Formula; Space group; Case; Theory; Remark; Result
non-crystalline B21Se62Te17; -; -; ML-DFT-r2SCAN; a learned potential made the glass; static relative permittivity 11
VTe2–HfSe2 monolayer interface; -; -; ML-r2SCAN+rVV10; -; unrelaxed interfacial cleavage energy 0.3 J/m2
AgTiTeO6; C2/c; -; ML-DFT-r2SCAN; -; elastic shear modulus 42 GPa
MgNi7O8; P3m1; -; ML-DFT-r2SCAN; -; bulk modulus K 208 GPa
Mn5SO8; I-4m2; -; ML-r2SCAN+U; -; predicted band gap E_g 1.4 eV
UMnP4S9; P-1; -; ML-DFT-r2SCAN; without LO-TO splitting; maximum zone-center phonon frequency (no LO-TO splitting) 608 cm^-1
non-crystalline Si0.59B0.25Al0.16OxNy (N/(N+O) = 0.65); -; -; ML-r2SCAN with HSE06's shift; "a learned potential made the glass; this method failed a lab check"; predicted Tauc-plot optical bandgap 4.8 eV
LiScTe2; P6_3mc; temperature: 300; ML-DFT-r2SCAN; -; isotope-pure κ_ph at T = 300 K, averaged over directions (BTE, r2SCAN) 4 W/m-K
RaIn4Se7; Cc; -; ML-r2SCANh; -; static relative permittivity 13
CaAg deposited on Ge(110); -; -; ML-DFT-r2SCAN; -; interfacial energy -0.5 J/m2
Fe13Bi3As3S21O18; Cmm2; -; ML-r2SCAN+U; -; formation energy per atom -1.0 eV atom⁻¹
RhIrPd2; P-6m2; -; ML-DFT-r2SCAN; -; formation energy per atom 0.1 eV atom⁻¹